Machine-learning estimates, not calculations

At the surrogate HSE06 level, a sodium–vacancy defect pair (Na_{Ge}–V_{O}) in alpha-quartz germania [#152] (remark: shallow levels aren't counted) shows a (2-/-) double acceptor level above the valence band of 3.91 eV.
According to surrogate HSE06, interstitial Cr next to interstitial H in α-Al2O3 [R-3c] (remark: shallow levels aren't counted) has a (+/2+) double donor level above the valence band of 3.94 eV.
According to surrogate HSE06, F on O's site next to W on Zr's site in monoclinic ZrO2 [P21/c] (remark: shallow levels aren't counted) has a (2+/3+) triple donor level above the valence band of 2.74 eV.
At the ML-estimated HSE06 level, Al on Hf's site next to interstitial O in monoclinic HfO2 [P21/c] (remark: shallow levels aren't counted) shows a (-/0) acceptor level above the valence band of 1.48 eV.